Surrogate-model predictions

ML-predicted HSE06 gives the Na interstitial complexed with the Fe interstitial in c-silicon an E_bind for Fe_{i}^+1 + Na_{i}^+1 → (Fe_{i}-Na_{i})^+2 (positive if bound) of -0.25 eV.
estimated HSE06 predicts that Hf-site Sn complexed with Hf-site P in monoclinic hafnium dioxide has an E_bind for P_{Hf}^-3 + Sn_{Hf}^-2 → (P_{Hf}-Sn_{Hf})^-5 (positive if bound) of -0.45 eV.
estimated HSE06 predicts that N-site Te complexed with Al-site Mn in wurtzite aluminum nitride (No. 186) has an E_bind for Mn_{Al}^0 + Te_{N}^+1 → (Mn_{Al}-Te_{N})^+1 (positive if bound) of 1.1 eV.
ML-HSE06 gives the N interstitial complexed with Si-site Bi in 4H-silicon carbide an E_bind for Bi_{Si}^+1 + N_{i}^-1 → (Bi_{Si}-N_{i})^0 (positive if bound) of 0.88 eV.